Machine-learning estimates, not calculations

P-3m1 CaMg2As2(0001) on P63/m Si3N4(0001) by ML-estimated r2SCAN+rVV10 → work per unit area to separate the interface into two free surfaces 2.41 J/m²
Pm-3m HoMg(100) on P-6m2 MoC(11-20) by ML-estimated r2SCAN+rVV10 → work per unit area to separate the interface into two free surfaces 3.53 J/m²
cubic cobalt monosilicide (100)/monoclinic lutetium niobate (110) junction by ML-estimated r2SCAN+rVV10 (remark: this method failed a lab check: work of separation) → work per unit area to separate the interface into two free surfaces 1.07 J/m²
Ni(111) on CaMoO4(001) (scheelite structure) by ML-estimated r2SCAN+rVV10 (remark: this method failed a lab check: a work of adhesion's change between two substrates) → reversible work per unit area to separate the interface into two free surfaces 1.02 J/m²
Ru(0001) on LaAlO3(11−20) (rhombohedral perovskite structure) by ML-estimated r2SCAN+rVV10 (remark: this method failed a lab check: a work of adhesion's change between two substrates) → reversible work per unit area to separate the interface into two free surfaces 1.46 J/m²
B1 neodymium monotelluride (100)/tetragonal barium tungstate (001) junction by ML-estimated r2SCAN+rVV10 (remark: this method failed a lab check: work of separation) → work per unit area to separate the interface into two free surfaces 0.57 J/m²
monoclinic Cu2SiS3(010)/tetragonal krypton difluoride (112) junction by ML-estimated r2SCAN+rVV10 → work per unit area to separate the interface into two free surfaces 2.2 J/m²
orthorhombic Zr2Se(100)/orthorhombic sodium pentasulfide (011) junction by ML-estimated r2SCAN+rVV10 (remark: this method failed a lab check: work of separation) → work per unit area to separate the interface into two free surfaces 1.96 J/m²
tetragonal Nb3Si2(110)/cubic silicon(110) junction by ML-estimated r2SCAN+rVV10 (remark: this method failed a lab check: work of separation) → work per unit area to separate the interface into two free surfaces 3.67 J/m²
α-CaF2(111)/trigonal AgScSe2(0001) junction by ML-estimated r2SCAN+rVV10 → work per unit area to separate the interface into two free surfaces 0.46 J/m²
W(110) on Bi2O3(010) (bismite structure) by ML-estimated r2SCAN+rVV10 (remark: this method failed a lab check: a work of adhesion's change between two substrates) → reversible work per unit area to separate the interface into two free surfaces 1.68 J/m²
hexagonal magnesium(10-11)/α-Co2Si(001) junction by ML-estimated r2SCAN+rVV10 → work per unit area to separate the interface into two free surfaces 2.62 J/m²